CaPd(AsO₄)₂ (space group P3̄); ML-r²SCAN; v_l: 4.71 km/s
ordered LaPt₂As₁.₅P₀.₅ (space group P4̄m2); ML-r²SCAN; v_l: 4.18 km/s
Sr₂La₃Ga₇Pd₂Rh₅ (space group Pnma); ML-r²SCAN; v_l: 4.19 km/s
HfV₂NiRu (space group Pma2); ML-r²SCAN; v_l: 5.36 km/s